Learned estimates of DFT results for known or invented materials (not calculations)

ML-r²SCAN with HSE06 band edges predicts that Te on Sb's site in Ti2FePtSb2 (space group I-42d) (in the growth that favours it most) (remark: further charges may be stable) has a formation energy with Fermi level at valence band top (charge +1) of -0.09 eV.

ML-r²SCAN+rVV10 with HSE06 band edges predicts that the Cd self-interstitial (Cd_i) in CdTe (space group R3m) (optimal growth conditions for forming the defect) (remark: further charges may be stable) has a formation energy with Fermi level at valence band top (charge +1) of 0.78 eV.

ML-r²SCAN with HSE06 band edges predicts that O substituting for P (OP) in AlSiP3 (space group Pnma) (optimal growth conditions for forming the defect) (remark: further charges may be stable) has a formation energy with Fermi level at valence band top (charge +1) of 1.72 eV.

ML-r²SCAN with HSE06 band edges predicts that an interstitial Li atom (Li_i) in GaScCu2O4 (space group P-3m1) (optimal growth conditions for forming the defect) (remark: further charges may be stable) has a formation energy with Fermi level at valence band top (charge +1) of 0.62 eV.

ML-r²SCAN+rVV10 with HSE06 band edges predicts that Li substituting for Cd (LiCd) in ordered CdTe0.5Se0.5 (space group I-42d) (optimal growth conditions for forming the defect) (remark: further charges may be stable) has a formation energy with Fermi level at valence band top (charge +1) of 1.43 eV.

ML-r²SCAN with HSE06 band edges gives Al substituting for O (AlO) in NbGaBa2O6 (space group Fm-3m) (optimal growth conditions for forming the defect) (remark: further charges may be stable) a formation energy with Fermi level at valence band top (charge +1) of 2.33 eV.

ML-r²SCAN with HSE06 band edges gives F on O's site in ZnO (space group P63mc) (in the growth that favours it most) (remark: further charges may be stable) a formation energy with Fermi level at valence band top (charge +1) of -1.98 eV.

ML-r²SCAN with HSE06 band edges gives Si substituting for Al (SiAl) in AlCuS2 (space group I-42d) (optimal growth conditions for forming the defect) (remark: further charges may be stable) a formation energy with Fermi level at valence band top (charge +1) of -0.69 eV.

ML-r²SCAN with HSE06 band edges predicts that interstitial H in Cu2PO3N (space group Pnma) (in the growth that favours it most) (remark: further charges may be stable) has a formation energy with Fermi level at valence band top (charge +1) of -0.32 eV.

ML-r²SCAN with HSE06 band edges gives Er substituting for Ca (ErCa) in orthorhombic SnCa2 (optimal growth conditions for forming the defect) (remark: further charges may be stable) a formation energy with Fermi level at valence band top (charge +1) of -0.07 eV.

ML-r²SCAN with HSE06 band edges gives Mg substituting for Cu (MgCu) in ScCuO2 (space group P63/mmc) (optimal growth conditions for forming the defect) (remark: further charges may be stable) a formation energy with Fermi level at valence band top (charge +1) of 0.93 eV.

ML-r²SCAN+rVV10 with HSE06 band edges predicts that Rh on W's site in WTiS4 (space group P-6m2) (in the growth that favours it most) (remark: further charges may be stable) has a formation energy with Fermi level at valence band top (charge +1) of 2.36 eV.